Output of a DFT surrogate for known or invented materials:

We ran ML-DFT-r2SCAN on Mn2Ni9Zn in No. 123 and found that its shear modulus is 93 GPa.
We ran an ML model of a dielectric-dependent hybrid + SOC on KNb0.75Sb0.25O3/PbZr0.5Hf0.5O3, coherently strained to (001)-oriented SrZrO3 (remark: this method failed a lab check) and found that its electron barrier from the first layer into the second is 1.19 eV.